Surrogate-model predictions for known or invented materials (not simulated directly)

ML-r²SCAN+rVV10 run on PtSe2 monolayer supported on NiSi2 (111) finished: energy per unit area to separate the interface into unrelaxed slabs = 0.72 J m⁻²
ML-r²SCAN+rVV10 run on Rb4Ga3Si2As5 (space group R3m) finished: E_form = -0.44 eV per atom
ML-DFT-r2SCAN run on amorphous As54Al36Sc10 oxide (remark: a learned potential made the glass) finished: formation energy E_f = -2.51 eV per atom
ML-r²SCAN+rVV10 with HSE06 band edges run on orthorhombic Sc2S3 (001)/tetragonal BaWO4 (112) finished: valence-band edge of the film above that of the substrate = 3.04 eV
ML-DFT-HSE06 run on Ca2YSbO6 (space group Pc), Y monovacancy (VY) (remark: further charges may be stable) finished: donor level (+/0) above Ev = 1.34 eV
ML-DFT-r2SCAN run on CaGd2O4 (space group Pnma) finished: valence-band hole effective mass = 3.5 m_0
ML-r²SCAN+rVV10 run on Cs2RbBiCl6 (space group P21/c) finished: B0 = 17.3 GPa
ML-DFT-r2SCAN run on HfZrSc2In2Ir2 (space group I4/mmm) finished: electron-phonon resistivity at 300 K = 44.6 μΩ·cm
ML-r²SCAN+rVV10 with HSE06 band edges run on Zn(N3)2 (space group P21/c), substitutional O on the N site (ON) (remark: further charges may be stable) finished: acceptor level (0/-) above Ev = 2.89 eV
ML-DFT-HSE06 run on C2H2F3NO (space group P212121) finished: predicted band-gap energy = 6.95 eV
ML-DFT-r2SCAN run on AcHo3S6 (space group P21/m) (remark: without LO-TO splitting) finished: highest-frequency Γ mode without LO–TO splitting = 337 1/cm
ML-r²SCAN+rVV10 run on BaCo2Zn2(001) slab (space group I4/mmm) finished: surface energy = 0.73 J m⁻²